ML-r2SCAN meta-GGA gives Be3Sn on amorphous HfSiO4 (remark: a learned potential made the glass; this method failed a lab check) a gate electrode EWF of 3.99 eV.

ML-r2SCAN meta-GGA predicts that ZrNi2Ga on Ga2AsP(001) has a specific interface energy γ_i of 0.39 J m⁻².

ML-r2SCAN meta-GGA gives the (1 0 0) face of NdPt (space group Pm-3m) an electron work function of 4.13 eV.

ML-r2SCAN meta-GGA gives the cesium–germanium anti-site defect pair in Cs2GeS3 (space group Cmc2_1) (charge: 0) a close anti-site pair energy of 3.41 eV.

ML-r2SCAN+U gives Cu2MgMn4(PO4)6 (space group P1) (300 K) a κ_L (isotopically pure) of 1.75 W m-1 K-1.

ML-r2SCAN+rVV10 predicts that cubic scandium trialuminide (100)/hexagonal titanium diboride (10-12) (remark: this method failed a lab check) has an interfacial work of separation of 3.55 J m⁻².

ML-GW (G₀W₀@HSE06) predicts that BeSi2As2 (space group I-4m2) has an estimated energy band gap of 1.51 eV.

ML-r2SCAN with HSE06 band edges predicts that N substituting for O in YOF (space group R-3m) (growth conditions giving the lowest defect formation energy) (remark: further charges may be stable) has a formation energy with the Fermi level at midgap of 1.42 eV.